At the ML-r²SCAN level, Zr2Ti2C3 (space group C2/m) shows a modulus of rigidity of 140 GPa.